Surrogate-model predictions

| formula | space group | case | method | remark | result |
|---|---|---|---|---|---|
| monoclinic HfO2 | - | Fe–Si defect pair (Fe_Hf–Si_O) | estimated DFT-HSE06 | - | binding energy E_b for Fe_Hf^- + Si_O^3+ -> (Fe_Hf–Si_O)^2+ (positive if bound) 3.3 eV |
| corundum Al2O3 | - | Br diffusing interstitially, charge state +3 | surrogate DFT-r2SCAN | - | migration barrier 2.66 eV |
| 4H-SiC | - | Sc–Li defect pair (Sc_Si–Li_i) | estimated DFT-HSE06 | - | binding energy E_b for E_F at midgap (positive if bound) 0.99 eV |
| beta-Ga2O3 | C2/m | Zn on Ga's site next to interstitial Cl | ML-DFT-HSE06 | - | binding energy E_b for neutral defects (positive if bound) 2.73 eV |
| baddeleyite (ZrO2) | - | Hf–I defect pair (Hf_Zr–I_O) | estimated DFT-HSE06 | - | binding energy E_b for E_F at the CBM (positive if bound) 0.22 eV |
| diamond cubic Si | Fd-3m | interstitial H next to interstitial Li | estimated DFT-HSE06 | shallow levels aren't counted | E_c − ε(2+/0) 1.05 eV |